## Al9Ga2Ni3RhN6 [No. 11]
ML-DFT-r2SCAN results
formation energy with spin-orbit coupling: -0.97 eV/atom

## Ba2SrZn3Ga8Fe4 [No. 63]
ML-DFT-r2SCAN results
permittivity at 633 nm (ε1): 1.0

## Pb6O4(BiO3)(NO3) [No. 59]
ML-r²SCAN+rVV10 shifted to the HSE06 gap results
Abbe number: 15.4

## terbium manganese silicide TbMn2Si2 [No. 139]
ML-DFT-r2SCAN results
reflectance (633 nm): 49.8 %

## ZrPt6Ru5 intermetallic [No. 65]
ML-DFT-r2SCAN results
mean interband ε2 from 800 to 2500 nm: 86.8

## NiNbBr7 [P21/m], (11-1) surface
ML-DFT-r2SCAN results
tensile surface stress averaged over directions: 0.05 N/m

## Sr2ZnIn4Ga3 intermetallic [No. 115]
ML-DFT-r2SCAN results
interband ε2 (5 eV): 4.17

## amorphous Al35.3Zr2Si2O60.8
ML-r²SCAN+rVV10 results
remark: a learned potential made the glass
mean bond length: 1.821 Å

## calcium platinum zinc silicide CaPtZnSi2 [No. 119]
ML-DFT-r2SCAN results
Poisson ratio: 0.290

## yttrium chromium vanadium oxide Y2CrVO8 [No. 22]
ML-r²SCAN+U results
magnetic moment: 0.078 μB per atom

## HfVSc intermetallic [No. 74]
ML-DFT-r2SCAN results
states at Fermi level with spin-orbit coupling: 1.21 per eV per atom

## strontium bismuth manganese oxide SrBiMn2O6 [No. 107]
ML-r²SCAN+U results
Young's modulus: 203 GPa

## erbium gold germanide ErAu2Ge2 [No. 139]
ML-DFT-r2SCAN results
reflectance (550 nm): 51.4 %

## HgSb2S4 [No. 82]
ML-DFT-r2SCAN results
mean longitudinal polar phonon: 19.9 meV

## YAlV7SiGe [I-4m2]
ML-DFT-r2SCAN results
sunlight absorbed by an opaque piece: 41.5 %

## Mn2Ni3Ag intermetallic [No. 123]
ML-DFT-r2SCAN results
rms Fermi velocity: 6.27 ×10⁵ m/s

## calcium iron oxide Ca4Fe3O10 [No. 139]
ML-r²SCAN+U results
colour CIELAB (L*): 51.0

## nickel copper boride Ni2CuB [No. 12]
ML-DFT-r2SCAN results
lowest plasmon: 16.0 eV

## La4GaAsS9 [No. 41]
ML-r²SCAN shifted to the HSE06 gap results
birefringence at 589 nm: 0.085

## Li2FeOsIr4 intermetallic [No. 25]
ML-DFT-r2SCAN results
Young's modulus: 286 GPa

## Sr3CuRuIrO9 [No. 164]
ML-r²SCAN+U results
states at Fermi level: 0.302 per eV per atom

## Ga2Hf5Sb3 [R-3m]
ML-DFT-r2SCAN results
reflectance (550 nm): 46.8 %

## C13H18BrNO2 [No. 2]
ML-DFT-r2SCAN results
hole polaron mass: 10.7 m_e

## GaAs0.875P0.125/AlSb on InAs0.9375Sb0.0625(110)
ML-HSE06 with spin–orbit coupling results
predicted second layer's gap: 1.38 eV